| Crystal | Functional | Valence band offset of SrHCl with respect to AgIn$_5$Se$_8$ [eV] |
|---|---|---|
| strontium hydride chloride (001)/AgIn$_5$Se$_8$(001) | ML-r2SCAN+rVV10 with HSE06 band edges | -0.79 |